Learned estimates of DFT results for possibly hypothetical materials.

- Sr3In2 [P4/mbm]: ML-r2SCAN −ε1/ε2 at 633 nm 0.85
- Cu1 N4 Zr2 [P4̄m2, No. 115]: ML-r2SCAN −ε1/ε2 at 633 nm 0.11
- Cu2 Sc1 Te3 [P3̄m1, No. 164]: ML-r2SCAN+rVV10 −ε1/ε2 at 633 nm 0.01
- Ga1 La3 Y3 [P6̄m2, No. 187]: ML-r2SCAN −ε1/ε2 at 633 nm 0.22
- Ag4 Ir10 Mg6 Sc7 Sr1 [P3m1, No. 156]: ML-r2SCAN −ε1/ε2 at 633 nm 0.28
- As2 Mg3 Pb3 Y6 Zn3 [P4/mmm, No. 123]: ML-r2SCAN −ε1/ε2 at 633 nm 0.00
- InCoGe3 [I4mm]: ML-r2SCAN −ε1/ε2 at 633 nm 0.05
- Ru2AuZn9 [P4/mmm]: ML-r2SCAN −ε1/ε2 at 633 nm 0.25
- La1 Zn1 [Pm3̄m, No. 221]: ML-r2SCAN −ε1/ε2 at 633 nm 0.24
- Ce1 Ni1 Sn1 [P6₃/mmc, No. 194]: ML-r2SCAN −ε1/ε2 at 633 nm 0.08
- Ge5 Te3 [C2/m, No. 12]: ML-r2SCAN+rVV10 −ε1/ε2 at 633 nm 0.03
- Na3Ge2Mo12CN13 [P-3m1]: ML-r2SCAN −ε1/ε2 at 633 nm 0.00